# ML estimates for possibly hypothetical materials (not simulated directly)

monoclinic Cs6Na3Sr2Ti2V7O28 in C2/c
functional: ML-r2SCANh
electronic permittivity: 3.05